Machine-learning estimates, not calculations

[ML-estimated r²SCAN+rVV10] SmRh(110) (Pm-3m) on Ca3SiO(001) (Pnma) (remark: this method failed a lab check: work of separation): work of separation = 1.33 J/m²
[ML-estimated r²SCAN+rVV10] RuO2(110) (P4_2/mnm) on Nb2C(100) (Pnma): work of separation = 4.01 J/m²
[ML-estimated r²SCAN+rVV10] WC(10-11) (P-6m2) on MoB2(10-14) (R-3m): work of separation = 4.97 J/m²
[ML-estimated r²SCAN+rVV10] Hf(0001) on top of LaB6(111) (remark: this method has passed no lab check, and failed one on pairs that react): work of separation = 3.06 J/m²
[ML-estimated r²SCAN+rVV10] Nb3Pt(110) (Pm-3n) on GeO2(10-11) (P3_121) (remark: this method failed a lab check: work of separation): work of separation = 3.46 J/m²
[ML-estimated r²SCAN+rVV10] Fd-3m ZrMo2(110) on P21/c Pd7Se2(001): work of separation = 4.5 J/m²
[ML-estimated r²SCAN+rVV10] CaAg(010) (Cmcm) on LaBO3(011) (Pnma) (remark: this method failed a lab check: work of separation): work of separation = 1.34 J/m²
[ML-estimated r²SCAN+rVV10] Li(111) (Im-3m) on Na(100) (Im-3m): work of separation = 0.64 J/m²